Machine-learning estimates, not calculations

surrogate hybrid DFT (HSE06) gives vanadium at the carbon position neighboring fluorine at an interstitial site in 4H-SiC a pair binding energy for (vanadium_C–F_i)⁺¹ formed from vanadium_C⁺² + F_i⁻¹ (energy cost of separating the pair) of 2 eV.
ML-predicted HSE06 gives interstitial Cr beside the Hf vacancy in monoclinic HfO2 a complex binding energy, v_Hf(-2) + Cr_i(+2) → v_Hf–Cr_i(0) of 5.47 eV.